# ML estimates (not first-principles results)

Within an ML model of a dielectric-dependent hybrid with spin–orbit coupling, β-Al1.5In0.5O3/β-Al0.75In0.5Ga0.75O3 on β-In0.25Ga1.75O3(001) (remark: this method failed a lab check) is found to have a conduction band offset Ec(β-Al₀.₇₅In₀.₅Ga₀.₇₅O₃) − Ec(β-Al₁.₅In₀.₅O₃) of -0.71 eV.

Within ML-r2SCAN, a (111) slab of orthorhombic Mg-Pt-In compound MgPtIn (No. 47) is found to have a workfunction of 3.98 eV.

A (100) slab of tetragonal Ba-Au-In compound BaAu₄In₂ (No. 140) was studied in ML-r2SCAN, where its surface energy γ equals 0.68 J/m^2.

Within ML-r2SCAN+rVV10, the (100) surface of Mg8Sc4Ge3Se9 (Pnnm) is found to have a workfunction of 3.74 eV.

LuSi/α-Ga₂O₃(0001) was studied in ML-r2SCAN with HSE06 band edges (remark: this method failed a lab check), where its Ec − EF at the interface equals -0.05 eV.

The (211) surface of LiTiPdIn (F-43m) was studied in ML-r2SCAN, where its surface energy γ equals 1.53 J/m^2.

the Cu host with Be solute at T = 900 K was studied in ML-r2SCAN, where its segregation free energy at grain boundaries (ΔF_seg) equals -0.39 eV.

Within ML-r2SCAN+rVV10, double-layer ScSCl (remark: this method failed a lab check) is found to have a work of separation W_sep of 0.209 J/m^2.

an Al₃Sc(111) coating on baddeleyite-type HfO₂(1̄11) was studied in ML-r2SCAN+rVV10 with HSE06 band edges, where its Ec − EF at the interface equals 1.58 eV.

Sn on Bi's site in Bi6SeO12 (R-3) was studied in ML-r2SCAN with HSE06 band edges (remark: further charges may be stable), where its trap level Et − Ev (+/0) equals 2.01 eV.

Within ML-r2SCAN with HSE06 band edges, Sn on the S site in rhombohedral sodium lanthanum sulfide (NaLaS₂) (No. 166) (in the growth regime where the defect forms most readily) (remark: further charges may be stable) is found to have an E_form (EF at midgap) of 2.27 eV.

A H interstitial in hexagonal gallium antimonide (GaSb) (No. 186) was studied in an ML model of the study of a defect (r2SCAN, against HSE06's band edges) (remark: further charges may be stable), where its ΔHf of the defect at EF = E_VBM + Eg/2 in its most favorable growth limit equals 1.90 eV.

Within ML-r2SCAN, BaTh(PO4)2 (C2/c) is found to have a high-frequency dielectric constant ε∞ of 3.11.

F on the O site in monoclinic niobium oxide (Nb₂O₅) (No. 12) was studied in ML-HSE06 (remark: further charges may be stable), where its trap level Et − Ev (+/0) equals 3.50 eV.

Within ML-r2SCAN, P and Mo on each other's sites in Mo3P2 (P4/mbm) (charge: 0) is found to have a total energy change on exchanging the positions of two nearby atoms of 3.99 eV.

A (110) slab of tetragonal Sc-Mg-Ni-Au compound Sc₅Mg₂Ni₂Au (No. 127) was studied in ML-r2SCAN, where its workfunction equals 3.44 eV.

the junction between Si₀.₁₂₅Ge₀.₈₇₅ and Si₀.₁₈₇₅Ge₀.₇₈₁₂₅Sn₀.₀₃₁₂₅, coherently strained to (110)-oriented Si₀.₅Ge₀.₅ was studied in ML-HSE06 with spin–orbit coupling (remark: this method failed a lab check), where its valence band offset Ev(Si₀.₁₂₅Ge₀.₈₇₅) − Ev(Si₀.₁₈₇₅Ge₀.₇₈₁₂₅Sn₀.₀₃₁₂₅) equals -0.01 eV.

monoclinic tin oxide (SnO) (No. 15) was studied in ML-PBEsol+U, where its static k value equals 13.2.

the ML Bi₂Se₃/Pd(100) interface was studied in ML-r2SCAN+rVV10 with HSE06 band edges (remark: this method failed a lab check), where its Ec − EF at the interface equals -0.47 eV.

amorphous S63La37 oxide was studied in ML-r2SCAN (remark: a learned potential made the glass), where its predicted Eg including tail states equals 4.17 eV.

Within an ML model of a learned potential, amorphous Si60Fe40 oxynitride with 13% N is found to have a specific mass of 2.95 g/cm³.

a Pd(111) coating on B-terminated HfB₂(0001) was studied in ML-r2SCAN+rVV10 (remark: this method failed a lab check), where its W_sep equals 4.65 J/m^2.

the ML InSe/W(111) interface was studied in ML-r2SCAN+rVV10, where its work per unit area to rigidly separate the interface equals 4.38 J/m^2.

Within ML-r2SCAN, tetragonal Ag-Ir-Ga compound Ag₂IrGa (No. 139) is found to have a bulk modulus B0 of 156 GPa.